Surrogate-model predictions

| Crystal | System | Theory | Remark | Result |
|---|---|---|---|---|
| 4H-SiC | substitutional Au on the C site next to an interstitial C atom | ML-predicted HSE06 | shallow levels aren't counted | 0/-1 level, VBM-referenced 1.96 eV |
| β-Ga2O3 | one O atom in an interstitial position and one S atom in place of a host O atom side by side | estimated HSE06 | shallow levels aren't counted | location of ε(+4/+2) above the valence band edge 1.24 eV |